Machine-learning estimates, not calculations

P on Si's site next to interstitial Cu in α-quartz SiO2 in P3221 was studied in ML-HSE06 (remark: shallow levels aren't counted), where its ε(+3/+2) above the valence band maximum equals 0.64 eV.
A complex of Lu in place of one Hf atom and interstitial N in HfO2 in Pca21 was studied in ML-predicted HSE06, where its charge-conserving binding energy for Lu_Hf(0) + N_i(+3) → Lu_Hf–N_i(+3) equals 0.94 eV.